Output of a DFT surrogate for possibly hypothetical materials (not calculations)

With ML-r²SCAN+rVV10, we obtain for the (102) surface plane of Li3IrRu4Cd4Si4 (space group P4/mmm) a γ_surf of 1.62 J m⁻².
Calculations on substitutional copper on the indium site (Cu(In)) in InVO4 (indium orthovanadate) (space group I41/a) with an ML model of the study of a defect (r²SCAN, against HSE06's band edges) (remark: further charges may be stable) yield a formation energy of the defect with the Fermi level at mid-gap, under growth conditions that favour it of 1.37 eV.